Estimates for ideal, clean interfaces

P2_1/m TiS3(10-1) on a Fm-3m ThO2(110) substrate by ML-r2SCAN+rVV10 → work of separation 0.7 J/m²
P6_3/mmc AlTi4N3(0001) on a R-3 Ba2BiSbO6(01-12) substrate by ML-r2SCAN+rVV10 (remark: this method failed a lab check: work of separation) → work of separation 1.9 J/m²
Al3Sc(111) on fluorite-type SrF2(111) by ML-r2SCAN+rVV10 (remark: this method failed a lab check: a work of adhesion's change between two substrates) → work of separation 0.4 J/m²
R-3m PtTe(0001) on a Fm-3m HgF2(111) substrate by ML-r2SCAN+rVV10 (remark: this method failed a lab check: work of separation) → work of separation 0.8 J/m²
Fm-3m Al(111) on a Pm-3m LaB6(111) substrate by ML-r2SCAN+rVV10 → work of separation 1.3 J/m²
Ag(001) on scheelite-type LiYF4(101) by ML-r2SCAN+rVV10 (remark: this method failed a lab check: a work of adhesion's change between two substrates) → work of separation 0.4 J/m²
Pm-3m Cu3Au(100) on Imm2 Cu2GeTe3(101) by ML-r2SCAN+rVV10 → work of separation 1.8 J/m²
Fd-3m ZrW2(100) on a Fm-3m PbS(110) substrate by ML-r2SCAN+rVV10 (remark: this method failed a lab check: work of separation) → work of separation 2.6 J/m²
F-43m HfPdSn(100) on an I4_1/amd ZrSiO4(100) substrate by ML-r2SCAN+rVV10 → work of separation 1.4 J/m²
P4/mmm TiAlN2(110) [rock salt (100)] on a P2_12_12_1 GeF2(011) substrate by ML-r2SCAN+rVV10 (remark: this method failed a lab check: work of separation) → work of separation 1.2 J/m²
P6_3/mcm Hf5Ge3(0001) on a Pnma ZrPtGe(001) substrate by ML-r2SCAN+rVV10 → work of separation 3.9 J/m²
Fm-3m LaMg3(111) on a Pnnm OsP2(001) substrate by ML-r2SCAN+rVV10 (remark: this method failed a lab check: work of separation) → work of separation 3.4 J/m²
Fd-3m LaMg2(110) on a F-43m ScPdSb(100) substrate by ML-r2SCAN+rVV10 (remark: this method failed a lab check: work of separation) → work of separation 1.8 J/m²
Im-3m Mo(100) on a Fm-3m CsH(100) substrate by ML-r2SCAN+rVV10 (remark: this method failed a lab check: work of separation) → work of separation 1.2 J/m²
Pm-3m YMg(100) on a Fm-3m Xe(100) substrate by ML-r2SCAN+rVV10 (remark: this method failed a lab check: work of separation) → work of separation 0.2 J/m²
Pm-3m RuAl(110) on a Pnma BaH2(001) substrate by ML-r2SCAN+rVV10 (remark: this method failed a lab check: work of separation) → work of separation 1.4 J/m²